Machine-learning estimates, not calculations

monoclinic HfO2, nearest-neighbour configuration of the Na-on-Hf substitution and the Fe-on-Hf substitution; estimated HSE06; pair binding energy (Fe_Hf(+1) + Na_Hf(0) → Fe_Hf–Na_Hf(+1)) 0.58 eV